Neural-network predictions for materials that may not exist (not first-principles results)

We ran ML-r2SCAN meta-GGA on an Ir<sub>2</sub>P contact on AlGaSb<sub>2</sub>(001) and found that its specific interface energy γ<sub>i</sub> is 0.4 J/m^2.
When the interface between Ag(111) and SiO<sub>2</sub>(111) (α-cristobalite type) is calculated with ML-r2SCAN+rVV10 with HSE06 band edges, the n-type barrier height is 4.8 eV.